Machine-learning estimates, not calculations

Si (space group Fd-3m), Al migration by the interstitial mechanism, diamond-cubic, charge +3; ML-predicted HSE06; diffusion barrier 1.06 eV
Al2O3 (space group C2/m), Al-site Ta with an adjacent Al vacancy in the -2 charge state, θ-phase; ML-r2SCAN; migration enthalpy 2.68 eV
wurtzite AlN, I on N moving with a neighbouring V_N [-1]; ML-estimated r2SCAN; rate-limiting migration barrier 4.98 eV
GeO2, Mn on interstitial sites in the +2 charge state, rutile; ML-estimated r2SCAN; migration barrier 0.44 eV
CdTe (space group F-43m), migration of interstitial zirconium, zinc-blende, charge +4; estimated r2SCAN; migration barrier 1.44 eV
ZnTe (space group F-43m), Ta_Zn bound to a nearest-neighbour Zn vacancy, q = -2, zinc-blende; estimated r2SCAN; migration barrier 1.49 eV
NiSi2 (space group Fm-3m), Ga_Ni-V_Ni pair, fluorite-type; ML-predicted r2SCAN; diffusion barrier 3.39 eV
ZrO2, N substituting O and migrating via a O vacancy [+1], tetragonal; estimated r2SCAN; migration enthalpy 1.13 eV